# Approximate values from a learned model for materials that may not exist

[ML-r2SCAN+rVV10] MoO₃(100) covered by Al(111) (remark: this method failed a lab check): work of separation (WoS) = 1.80 J/m^2
[ML-r2SCAN+rVV10] MgAl₂O₄(001) covered by CoAl(110) (remark: this method failed a lab check): work of separation (WoS) = 0.70 J/m^2
[ML-r2SCAN+rVV10] ReB₂(101̄0) covered by Cr(110) (remark: this method failed a lab check): work of separation (WoS) = 5.07 J/m^2
[ML-r2SCAN+rVV10] Hf-terminated SrHfO₃(010) covered by Au(001) (remark: this method failed a lab check): work of separation (WoS) = 1.08 J/m^2
[ML-r2SCAN+rVV10] La-terminated La₂SiO₅(010) covered by CuPd(110) (remark: this method failed a lab check): work of separation (WoS) = 1.04 J/m^2
[ML-r2SCAN+rVV10] Si₂N₂O(010) covered by Mo(110) (remark: this method failed a lab check): work of separation (WoS) = 2.87 J/m^2
[ML-r2SCAN+rVV10] WSi₂(001) covered by Ni(111) (remark: this method failed a lab check): work of separation (WoS) = 4.48 J/m^2
[ML-r2SCAN+rVV10] Al-terminated Ti₂AlC(0001) covered by Ir(111) (remark: this method failed a lab check): work of separation (WoS) = 4.85 J/m^2